Ca$_{3}$SbN$_{3}$ (Pm) by ML-DFT-r2SCAN → incompressibility 69 GPa
MgZn$_{2}$Te$_{2}$Se (Cmc2$_{1}$), at 300 K by ML-r²SCAN+rVV10 → isotopically pure lattice thermal conductivity 9.2 W/mK
Ba3Sb2 (Pnma), Si on Sb's site by an ML model of the study of a defect (r²SCAN+rVV10, against HSE06's band edges, with one trapped carrier's self-interaction removed) (remark: further charges may be stable) → E$_{form}$ (mid-gap Fermi level, growth conditions favoring the defect) 0.99 eV
amorphous Si71Ta21Al8 oxynitride with 20% N by an ML model of a learned potential → specific mass 3.58 g cm⁻³
Li2Sr2Ti5O13 (P-1), temperature: 300 by ML-DFT-r2SCAN → isotropic average of the lattice thermal conductivity tensor at 300 K without isotopic disorder (phonon Boltzmann equation, r2SCAN meta-GGA) 2.63 W/mK
GaSi$_{3}$N$_{5}$ (Pna2$_{1}$) by ML-DFT-r2SCAN → incompressibility 195 GPa
Li$_{2}$ZnH$_{4}$ (I4/mmm) by ML-DFT-r2SCAN → electron effective mass 0.44 mₑ
RbAsCl$_{4}$ (R$\bar{3}$m), temperature: 300 by ML-r²SCAN+rVV10 → isotropic average of the lattice thermal conductivity tensor at 300 K without isotopic disorder (phonon Boltzmann equation, r2SCAN meta-GGA) 0.59 W/mK
LiSc8Zn7Ni8Pt8 (Pc) by ML-DFT-r2SCAN → modulus of elasticity in shear 48.4 GPa
interface of KSbO$_{3}$ with YIn$_{0.25}$Sc$_{0.75}$O$_{3}$ on LSAT(001) by an ML model of a dielectric-dependent hybrid + SOC (remark: this method failed a lab check) → conduction band discontinuity ΔE$_{c}$ (positive if higher in YSc$_{0.75}$In$_{0.25}$O$_{3}$) 3.95 eV
Mn$_{2}$FeTeO$_{6}$ (P1) by ML-r²SCAN+U → incompressibility 150 GPa
Pd$_{5}$InAl$_{2}$ (Cmmm), (001) surface plane by ML-RPBE → DFT-RPBE adsorption energy E$_{ads}$ of H -0.15 eV
SiNi$_{3}$Pt$_{12}$ (R$\bar{3}$), (Pt_Si + Si_Pt) defect complex, charge: 0 by ML-DFT-r2SCAN → antisite pair formation energy (nearby sites) 0.44 eV
LiCuTe (P4/nmm) by ML-DFT-r2SCAN → incompressibility 44.6 GPa
Na$_{2}$HgTiTe$_{4}$ (I$\bar{4}$2m) by ML-GW (G₀W₀@r²SCAN) → predicted bandgap 1.59 eV
AsSBr (Pnma) by ML-DFT-HSE06 → ε$_{inf}$ 7.46